formula  space group  theory  static relative permittivity
tetragonal RaLa₂Ir₂O₇  I4mm  ML-r²SCAN+U and HSE06  20.6
triclinic Ni₃AsPS₈  P1̄  ML-r²SCAN and r²SCAN+rVV10  8.5
monoclinic NaP₄N₇  C2/c  ML-r2SCAN  8.1
rhombohedral Rb₃In₃Se₂S₇  R3̄m  ML-r²SCAN and r²SCAN+rVV10  10.6